Machine-learning estimates, not calculations

Compound	Symmetry	System	Method	Result
4H-SiC	P63mc	Au on Si's site next to interstitial F	ML-HSE06	E_B (neutral) 2.46 eV
silicon-I	-	complex formed by an interstitial vanadium atom and a substitutional Se dopant	estimated hybrid DFT (HSE06)	complex binding energy (Se_Si⁰ + vanadium_i⁰ -> (Se_Si–vanadium_i)⁰, positive if bound) 1.23 eV